ML estimates for real and hypothetical materials.

According to ML-r²SCAN, the (001) surface of PdAuO2 (P2/m) has a WF of 6.05 eV.
At the ML-QSGW level, GaCl3 (P21/c) shows a predicted band gap of 8.37 eV.